Task: estimate the ML-DFT (r2SCAN) result for pyroxene CaMnGe2O6.
Answer: shear elastic modulus 49 GPa

Task: estimate the ML-DFT (r2SCAN) result for NdBi2Se4Br (R3m).
Answer: shear elastic modulus 13 GPa

Task: estimate the ML-r2SCAN+rVV10 result for the Sc-Zn-Ir compound Sc3Zn4Ir4 (Immm).
Answer: shear elastic modulus 44 GPa

Task: estimate the ML-DFT (r2SCAN) result for RbReO3 (rubidium rhenium oxide) (R-3).
Answer: shear elastic modulus 26 GPa

Q: What does ML-r2SCAN+rVV10 give for CaLa2C24F2 (P21/c)?
A: The shear elastic modulus is 94 GPa.

Q: What does ML-DFT (r2SCAN) give for InV4O9 (indium vanadium oxide) (P4/n)?
A: The shear elastic modulus is 38 GPa.

Task: estimate the ML-DFT (r2SCAN) result for Ca2LaBiO6 (calcium lanthanum bismuth oxide) (R-3).
Answer: shear elastic modulus 51 GPa

Q: What does ML-DFT (r2SCAN) give for the Ba-Pd compound Ba2Pd3 (Cmcm)?
A: The shear elastic modulus is 17 GPa.